formula & symmetry & system & functional & remark & result \\
\hline
K2Co3Sb4CO15 & No. 15 & - & ML-r²SCAN+U & - & formation energy -1.58 eV/atom \\
Nd2C2Se (1 1 2) surface & No. 121 & - & an ML model of the study of adsorption in HSE06+D4 (starting from r²SCAN's structures) & - & adsorption energy of H by HSE06+D4 -0.44 eV \\
Sb2Te3 & C2/m & - & ML-r²SCAN+rVV10 & - & formation energy -0.09 eV/atom \\
Ni3Mn–a-ZrO2 interface & - & - & ML-r²SCAN & a learned potential made the glass; this method failed a lab check & effective work function 4.34 eV \\
Sc3V4O3 & No. 127 & - & ML-r²SCAN+D4 & - & estimated band gap 0.00 eV \\
melt-quenched amorphous Si25.1Te7.8Zr6.3O25.5N35.3 & - & - & ML-r²SCAN with HSE06's shift & a learned potential made the glass; this method failed a lab check & estimated Tauc gap 3.19 eV \\
melt-quenched amorphous hafnium-germanium-tellurium (41 at.% Hf, 31 at.% Ge and 28 at.% Te) & - & - & ML-r²SCAN with HSE06's shift & a learned potential made the glass; this method failed a lab check & estimated Tauc gap 1.81 eV \\
Ca2PaN3 & No. 15 & at 300 K & ML-r²SCAN & - & isotopically pure lattice thermal conductivity 7.1 W/(m K) \\
ZnO (0001)–ErSi interface & - & - & ML-r²SCAN with HSE06 band edges & this method failed a lab check; 4f levels left out & electron barrier -0.59 eV \\
LuNbH3 & Pc & - & ML-r²SCAN & - & estimated band gap 0.00 eV \\
BaZrSe3 & No. 62 & - & ML-r²SCAN+rVV10 & - & shear modulus 28.8 GPa \\
BeGeSi2As2 & No. 36 & - & ML-r²SCAN & without LO-TO splitting & highest zone-center phonon 545 cm-1 \\
crystalline AlTaC2–a-Al2O3 interface & - & - & ML-r²SCAN & a learned potential made the glass & unrelaxed work of separation 1.64 J/m² \\
BaPdN2 & No. 1 & Sr(Ba) defect, in the growth that favours it most & ML-r²SCAN+rVV10 with HSE06 band edges & further charges may be stable & formation energy with Fermi level in mid gap 0.04 eV \\
PdAg6Au5 & No. 12 & - & ML-r²SCAN & - & plasma frequency 7.35 eV \\
Hg3BeTe4 & No. 215 & - & ML-G0W0 with spin-orbit coupling & - & estimated band gap 0.66 eV \\